CaTePb3S3O4 [P21] / ML-DFT (r2SCAN) / hole Frohlich coupling: 3.16
Ir3O4 [Imma, no. 74] / ML-r2SCAN+U / log moment slope with log volume: 2.87
Mg3In2GaTe3 [C2] / ML-DFT (r2SCAN) / largest harvesting figure: 0.48 GPa
Ba6BiMo3Pt3 [C2/m, no. 12] / ML-r2SCAN+rVV10 / states at the Fermi level: 0.475 per eV per atom